Estimates, from a fitted model

# ML-estimated elastic stiffness constant C11 [gigapascals]
Mn2Co5H2O10 is 226
NaGaSiSe4 is 47.9
Cu0.99Au0.01 is 170
Mo0.5Ti0.5B0.87 is 530
Zn0.93Cu0.07O is 203
Mo0.97Al0.03 is 445
Na6Co2O5 is 84
Ho(PtSi)2 is 229
Mn3.53Sn0.47 is 139
BiCu2 is 132
Pm0.6Sr0.4 is 30.1
Li2CaZr2Ge3 is 153
CaSi3IF13 is 45.0
Na2GdCl5 is 39.4
Pt0.56Rh0.44 is 395
CCa0.01Fe0.99O3 is 226